Surrogate-model predictions for materials that may not exist (not calculations).

crystal, symmetry, system, functional, remark, result
AgInSiSe4, I-4, -, ML-r2SCAN and r2SCAN+rVV10, -, electronic permittivity 6.76
AgZnPO4, P21, -, ML-r2SCAN+U, -, formation energy -1.88 eV per atom
Rb2CaCdAs2, P-4m2, temperature: 300, ML-r2SCAN+rVV10, -, mean lattice thermal conductivity with one isotope of each element at 300 K by the Boltzmann equation in r2SCAN 1.48 W/(m K)
LiZrNiAl, F-43m, -, ML-r2SCAN, without LO-TO splitting, highest zone-center phonon 433 cm⁻¹
Ni3SnO5, Pc, -, "ML-r2SCAN+U, with HSE06's ε∞", -, static dielectric constant 11.3
Sc13Fe2, P-1, -, ML-r2SCAN, -, estimated band gap 0.00 eV
"amorphous Se-Ge-Si (38 at.% Ge and 9 at.% Si, balance Se)", -, -, ML-r2SCAN+D3, a learned potential made the glass, estimated gap without tail states 1.63 eV
Ta2Si on BAs(001), -, -, ML-r2SCAN, -, interface energy 1.62 J/m²